Neural-network predictions for materials that may not exist.

Compound & Space group & Case & Theory & Unrelaxed formation energy [eV] \\
\hline
ZnFeP & P4/nmm & neutral Zn vacancy defect, Zn-rich & ML-r²SCAN & 0.71 \\
Cs$_2$Pt(IO$_3$)$_6$ & R$\bar{3}$ & neutral Pt vacancy defect, Pt-rich & ML-r²SCAN & 11.1 \\
SrPdF$_6$ & P$\bar{1}$ & neutral Pd vacancy defect, Pd-rich & ML-r²SCAN & 12.4 \\
SrAl$_2$O(YO$_3$)$_2$ & R$\bar{3}$c & neutral Sr vacancy defect, Sr-rich & ML-r²SCAN & 10.8 \\
Y$_5$In$_4$ & Cmce & neutral Y vacancy defect, Y-rich & ML-r²SCAN & 2.18 \\
FeB & Cmcm & neutral Fe vacancy defect, Fe-rich & ML-r²SCAN & 2.14 \\
Rb4ICl3 & Cmmm & neutral I vacancy, I-rich & ML-r²SCAN+rVV10 & 3.77 \\
YbAlO$_3$ & Pnma & neutral O vacancy defect, O-rich & ML-r²SCAN & 5.8 \\
Cd$_8$Te$_3$Se$_3$S$_2$ & C2 & neutral S vacancy defect, S-rich & ML-r²SCAN+rVV10 & 3.76 \\
Cu$_3$SbTe$_4$ & I$\bar{4}$2m & neutral Sb vacancy defect, Sb-rich & ML-r²SCAN & 1.78 \\
SePt$_2$Ga$_4$ & Imma & neutral Se vacancy defect, Se-rich & ML-r²SCAN & 2.60 \\
Co$_2$PdSi & Pm & neutral Co vacancy defect, Co-rich & ML-r²SCAN & 1.01 \\
HfMnSi & Pnma & neutral Si vacancy defect, Si-rich & ML-r²SCAN & 3.96 \\
Ta$_2$YS$_5$ & Cmcm & neutral Ta vacancy defect, Ta-rich & ML-r²SCAN+rVV10 & 3.66 \\
Sr$_3$AlSb$_3$ & Cmce & neutral Sb vacancy defect, Sb-rich & ML-r²SCAN+rVV10 & 3.32 \\
Nb$_3$Ge$_6$N$_{13}$ & Pm & neutral Nb vacancy defect, Nb-rich & ML-r²SCAN & 12.9 \\